Machine-learning estimates, not calculations

Compound	Functional	Work of separation [J/m²]
hexagonal zirconium(0001)/cubic LaMg2(100) interface	ML-predicted r²SCAN+rVV10	2.31